Estimates, from a fitted model

For each compound: ML-estimated formation enthalpy [eV/atom]; ML-estimated bulk modulus K [GPa]
Ag2Bi4SbSeI15 | -0.38 16.7
MnCoO2 | -1.67 158
AlBrO | -2.54 36.7
GdIO | -2.96 38.1
Tb7Se12 | -1.99 79
tetragonal NaEuO2 [I41/amd] | -2.81 92
GeCl2 | -0.91 19.2
Cs2WO4 | -2.35 22.3
Zr2GaHO5 | -2.83 134
Cu2Lu6O11 | -3.19 158
Sc2ZrC | -0.56 87
Sb3S4 | -0.29 25.5
Ho5Bi3 | -0.88 63
NaRu2 | 0.25 139
CaCs2O2 | -2.03 35.5
cubic Mg2CdO4 [Fd-3m] | -2.18 139
Al5Si3 | -0.03 79
CrNi3 | 0.00 188
RbCaMgAu4 | -0.53 48.2
TeMo8 | 0.00 227
CaRu2 | -0.05 146
Sr3I2NCl | -1.87 32.4
C2Pt3 | 0.25 225
GeH2 | 0.15 10.3
Ti11S4 | -0.93 143
Ag8MoS6 | -0.25 57
RbAlBr3F7 | -2.06 19.1
K2Sr3B2H14 | -0.48 26.6
YCo0.7Rh0.3 | -0.35 87
SiPt3 | -0.59 242
Nd3ClO4 | -3.62 94
Zr6P5 | -1.46 145